Approximate values from a learned model for known or invented materials

Within an ML model of a dielectric-dependent hybrid + SOC, the interface of NaNbO3 with BaTi0.75Sn0.25O3 on NdScO3(001) (remark: this method failed a lab check) is found to have a conduction band lineup (BaSn0.25Ti0.75O3 measured from NaNbO3) of 0.26 eV.
Within an ML model of a dielectric-dependent hybrid + SOC, the interface of β-Al0.25In0.25Ga1.5O3 with β-AlGa0.75In0.25O3 on β-Al1.5In0.25Ga0.25O3(001) (remark: this method failed a lab check) is found to have a conduction band lineup (β-AlIn0.25Ga0.75O3 measured from β-Al0.25In0.25Ga1.5O3) of 0.55 eV.
the interface of SrZrO3 with Ba0.5Sr0.5Sn0.25Ti0.75O3 on SrZr0.5Ti0.5O3(001) was studied in an ML model of a dielectric-dependent hybrid + SOC (remark: this method failed a lab check), where its conduction band lineup (Ba0.5Sr0.5Sn0.25Ti0.75O3 measured from SrZrO3) equals -1.76 eV.
Within an ML model of a dielectric-dependent hybrid + SOC, the interface of Bi0.5La0.5AlO3 with Na0.5K0.5NbO3 on KTaO3(001) (remark: this method failed a lab check) is found to have a conduction band lineup (K0.5Na0.5NbO3 measured from La0.5Bi0.5AlO3) of -1.30 eV.
Within an ML model of a dielectric-dependent hybrid + SOC, the interface of Bi0.5La0.5ScO3 with KSb0.5Nb0.5O3 on CaZr0.75Ti0.25O3(001) (remark: this method failed a lab check) is found to have a conduction band lineup (KNb0.5Sb0.5O3 measured from La0.5Bi0.5ScO3) of -0.46 eV.
the interface of LaAlO3 with PbHfO3 on NdScO3(001) was studied in an ML model of a dielectric-dependent hybrid + SOC (remark: this method failed a lab check), where its conduction band lineup (PbHfO3 measured from LaAlO3) equals -1.17 eV.
the interface of β-AlGaO3 with β-In0.5Al1.5O3 on β-Al0.25Ga1.75O3(010) was studied in an ML model of a dielectric-dependent hybrid + SOC (remark: this method failed a lab check), where its conduction band lineup (β-Al1.5In0.5O3 measured from β-AlGaO3) equals -0.34 eV.
Within an ML model of a dielectric-dependent hybrid + SOC, the interface of BiScO3 with BaSnO3 on KTa0.25Nb0.75O3(001) (remark: this method failed a lab check) is found to have a conduction band lineup (BaSnO3 measured from BiScO3) of -1.35 eV.
the interface of β-Al0.75In0.5Ga0.75O3 with β-Al1.5In0.25Ga0.25O3 on β-Al0.25Ga1.75O3(010) was studied in an ML model of a dielectric-dependent hybrid + SOC (remark: this method failed a lab check), where its conduction band lineup (β-Al1.5In0.25Ga0.25O3 measured from β-Al0.75In0.5Ga0.75O3) equals 1.07 eV.
the interface of PbTi0.25Sn0.75O3 with BiSc0.75Al0.25O3 on GdScO3(001) was studied in an ML model of a dielectric-dependent hybrid + SOC (remark: this method failed a lab check), where its conduction band lineup (BiAl0.25Sc0.75O3 measured from PbSn0.75Ti0.25O3) equals 0.25 eV.
Within an ML model of a dielectric-dependent hybrid + SOC, the interface of BaTi0.75Hf0.25O3 with PbTiO3 on GdScO3(001) (remark: this method failed a lab check) is found to have a conduction band lineup (PbTiO3 measured from BaHf0.25Ti0.75O3) of 0.03 eV.
the interface of CaTiO3 with Bi0.5La0.5ScO3 on SrSn0.5Ti0.5O3(001) was studied in an ML model of a dielectric-dependent hybrid + SOC (remark: this method failed a lab check), where its conduction band lineup (La0.5Bi0.5ScO3 measured from CaTiO3) equals 0.78 eV.
Within an ML model of a dielectric-dependent hybrid + SOC, the interface of BiScO3 with Pb0.5Ba0.5HfO3 on CaHf0.75Ti0.25O3(001) (remark: this method failed a lab check) is found to have a conduction band lineup (Ba0.5Pb0.5HfO3 measured from BiScO3) of 0.06 eV.
the interface of β-In2O3 with β-Ga0.75Al1.25O3 on β-Al1.5In0.25Ga0.25O3(−201) was studied in an ML model of a dielectric-dependent hybrid + SOC (remark: this method failed a lab check), where its conduction band lineup (β-Al1.25Ga0.75O3 measured from β-In2O3) equals 2.06 eV.
Within an ML model of a dielectric-dependent hybrid + SOC, NaTaO3/SrZr0.25Ti0.75O3 on SrTiO3(001) (remark: this method failed a lab check) is found to have a conduction band lineup (SrZr0.25Ti0.75O3 measured from NaTaO3) of -0.37 eV.
Within an ML model of a dielectric-dependent hybrid + SOC, the interface of YInO3 with PbTiO3 on NdScO3(001) (remark: this method failed a lab check) is found to have a conduction band lineup (PbTiO3 measured from YInO3) of -1.54 eV.
the interface of SrSnO3 with LaScO3 on BaSnO3(001) was studied in an ML model of a dielectric-dependent hybrid + SOC (remark: this method failed a lab check), where its conduction band lineup (LaScO3 measured from SrSnO3) equals 2.63 eV.
Within an ML model of a dielectric-dependent hybrid + SOC, the interface of Na0.5K0.5TaO3 with Pb0.5Ba0.5SnO3 on K0.5Ag0.5SbO3(001) (remark: this method failed a lab check) is found to have a conduction band lineup (Ba0.5Pb0.5SnO3 measured from K0.5Na0.5TaO3) of -0.40 eV.
Within an ML model of a dielectric-dependent hybrid + SOC, Ba0.5Pb0.5Hf0.25Sn0.75O3/La0.5Y0.5Sc0.5In0.5O3 on BaZr0.5Sn0.5O3(001) (remark: this method failed a lab check) is found to have a conduction band lineup (La0.5Y0.5Sc0.5In0.5O3 measured from Ba0.5Pb0.5Hf0.25Sn0.75O3) of 1.87 eV.
Within an ML model of a dielectric-dependent hybrid + SOC, YScO3/SrHf0.5Ti0.5O3 on PbTiO3(001) (remark: this method failed a lab check) is found to have a conduction band lineup (SrHf0.5Ti0.5O3 measured from YScO3) of -2.24 eV.
Within an ML model of a dielectric-dependent hybrid + SOC, PbZrO3/KTaO3 on PbSn0.75Ti0.25O3(001) (remark: this method failed a lab check) is found to have a conduction band lineup (KTaO3 measured from PbZrO3) of -0.67 eV.
La0.5Bi0.5AlO3/PbTiO3 on KNbO3(001) was studied in an ML model of a dielectric-dependent hybrid + SOC (remark: this method failed a lab check), where its conduction band lineup (PbTiO3 measured from La0.5Bi0.5AlO3) equals -0.88 eV.
the interface of KSb0.5Nb0.5O3 with SrSn0.5Hf0.5O3 on SrSnO3(001) was studied in an ML model of a dielectric-dependent hybrid + SOC (remark: this method failed a lab check), where its conduction band lineup (SrHf0.5Sn0.5O3 measured from KNb0.5Sb0.5O3) equals 2.34 eV.
the interface of Na0.5K0.5NbO3 with CaTi0.25Zr0.75O3 on BiAl0.25Sc0.75O3(001) was studied in an ML model of a dielectric-dependent hybrid + SOC (remark: this method failed a lab check), where its conduction band lineup (CaZr0.75Ti0.25O3 measured from K0.5Na0.5NbO3) equals 1.54 eV.